Calculated results with some random noise added

Cu2O in Pn-3m, Na in place of one Cu atom beside Na substituting for Cu by approximate HSE06 → neutral complex dissociation energy 0.4 eV
zircon, ZrSiO4, nearest-neighbour pair of the N-on-O substitution and the Al-on-Si substitution by approximate HSE06 (remark: the host may rearrange around N_O(+4)) → binding energy for Al_Si(-1) + N_O(+4) → Al_Si–N_O(+3) 3.86 eV
crystalline InGaZnO4, with Ga and Zn ordered in rows, Sn_In-V_In pair by approximate HSE06 (remark: the host may rearrange around Sn_In–v_In(+1)) → thermodynamic charge transition level (+1/-1) from the valence band 0.78 eV
4H-SiC, nearest-neighbour pair of the P-on-C substitution and the F_C substitutional defect by approximate HSE06 → location of ε(+2/+1) above the valence band edge 1.88 eV